## rhombohedral NiSc2TiO6 (space group R3)
ML-r2SCAN results
shear modulus: 84 GPa

## Ba2CuGa3 (space group Pmm2), neutral Ga vacancy, Ga-rich
ML-r2SCAN results
formation energy: 1.21 eV

## trigonal Zr5TaC6 (10-18) (space group P-3m1)
ML-RPBE results
adsorption energy of H by RPBE: -0.41 eV

## trigonal C6AsN4 (space group P3)
ML-r2SCAN results
formation energy: 0.26 eV/atom